According to ML-r2SCAN with HSE06 band edges, the ScGa–Ge(001) interface (remark: this method failed a lab check) has an electron barrier of 0.32 eV.

According to ML-r2SCAN+rVV10 with HSE06 band edges, I-42d CdSnP2(110) on P42/mnm GeO2(110) has a valence offset (film less substrate) of 2.46 eV.

According to ML-r2SCAN+rVV10, Rb2KMg2Cl7 (P-1, triclinic) (remark: without LO-TO splitting) has a highest zone-center phonon of 354 cm⁻¹.

At the ML-HSE level, the (001) surface of Y2(CN2)3 (C2/m) (from the bulk band edges) shows an ionization energy of 6.41 eV.

According to ML-r2SCAN with hybrid band edges, a film of Zr0.9In0.1O1.95 on GaN (remark: a learned potential made the glass; this method failed a lab check) has an electron barrier of 0.99 eV.

According to ML-r2SCAN+rVV10, FrScPbI6 (R3) has a hole mass of 3.01 m_e.

According to ML-r²SCAN, TbSiO3F (P21/c) has a formation energy of -3.62 eV per atom.

According to ML-r2SCAN+rVV10, Zn3ZrS5 (Pmma, orthorhombic) (temp. 300 K) has an isotopically pure lattice thermal conductivity of 4.6 W/(m K).

At the ML-r²SCAN level, Y2ZrO5 (Cmcm, orthorhombic) shows a bulk modulus of 148 GPa.

At the ML-r2SCAN+rVV10 level, Ta(110) on Sr-terminated SrHfO3(101) (orthorhombic perovskite type) (remark: this method failed a lab check) shows a work of separation of 1.41 J/m².

According to ML-r²SCAN, Cr3Rh deposited on HfO2 (remark: a learned potential made the glass) has a unrelaxed work of separation of 2.76 J/m².

According to ML-r2SCAN+rVV10, Al8Te9Se3 (Cm, monoclinic) has a shear modulus of 18.1 GPa.